Machine-learning estimates, not calculations

crystal	system	functional	result
4H-SiC	silicon–vacancy defect pair (Si_C–Vac_Si)	ML-predicted HSE06 hybrid DFT	binding energy (positive if they attract) (Si_C(+1) + v_Si(0) → Si_C–v_Si(+1)) 3.18 eV
hexagonal La2O3	carbon–silicon defect pair (C_La–Si_La)	ML-estimated HSE06 hybrid DFT	binding energy (positive if they attract) (between neutral defects) 2.46 eV
bixbyite In2O3	tungsten–cobalt defect pair (W_In–Co_i)	ML-estimated HSE06 hybrid DFT	binding energy (positive if they attract) (between neutral defects) -0.43 eV
α-Al2O3	carbon–oxygen defect pair (C_O–O_Al)	ML-HSE06 hybrid DFT	binding energy (positive if they attract) (C_O(0) + O_Al(0) → C_O–O_Al(0)) 4.49 eV